These calculated values have been blurred a little, so none is exact

Formula; Symmetry; Case; Theory; Remark; Result
β-Si3N4; -; single C atom replacing N and Si substituting for N on neighbouring sites; approximate HSE06; -; E_B (neutral) 3.98 eV
SiGe, ordered as zinc blende (the real alloy is random); -; Sb at a site normally held by Si with an extra O atom between lattice sites as its nearest neighbour; approximate HSE06; -; +1/-1 level relative to the VBM 1.19 eV
diamond cubic Si; -; Zn-on-Si substitution immediately neighbouring interstitial C; approximate HSE06; "Zn_Si–C_i(0) can rearrange into a lower defect; Zn_Si–C_i(0) has rearranged away from the named sites; the host may rearrange around Zn_Si–C_i(0); Zn_Si–C_i can rearrange into a lower defect"; neutral complex dissociation energy 1.93 eV
HfZrO4; Pc; interstitial O next to interstitial O, an ordered alloy; approximate HSE06; -; binding energy for all-neutral constituents 0.47 eV
beta-Ga2O3; C2/m; Fe on Ga's site next to Mg on Ga's site; approximate HSE06; -; stabilization energy of the pair in Fe_Ga(+1) + Mg_Ga(0) → Fe_Ga–Mg_Ga(+1) 0.58 eV
SnO; P4/nmm; Pt_i in the 0 charge state, tetragonal; approximate HSE06; -; energy barrier for diffusion (excluding formation) (within the (0 0 1) plane) 0.36 eV
α-Al2O3; R-3c; nearest-neighbor pair of Ti in place of one Al atom and F in place of one O atom; approximate HSE06; -; binding energy of the pair in charge state +1 -0.33 eV
ferroelectric orthorhombic HfO2; -; fluorine on the oxygen site next to scandium replacing a hafnium atom; approximate HSE06; -; ε(0/-2) measured down from the conduction band edge 0.7 eV
bixbyite Y2O3; -; Ca_Y-Si_Y complex; approximate HSE06; the host may rearrange around Ca_Y–Si_Y(+2); transition level above valence band (+2/+1) 0.82 eV
hafnon, HfSiO4; -; substitutional F on the O sublattice next to La replacing a Hf atom; approximate HSE06; the host may rearrange around F_O–La_Hf(-2); position of the 0/-2 level above the VBM 5.69 eV
wurtzite AlN; P63mc; B on Al's site next to Zr on Al's site; approximate HSE06; some electrons of B_Al–Zr_Al(-2) may be the host's own; position of the -1/-2 level above the VBM 5.34 eV
cassiterite (SnO2); -; In on the Sn site beside Al replacing a Sn atom; approximate HSE06; "Al_Sn–In_Sn(+2) can rearrange into a lower defect; the host may rearrange around Al_Sn–In_Sn(+2); the host may rearrange around Al_Sn–In_Sn(+1)"; transition level above valence band (+2/+1) 0.45 eV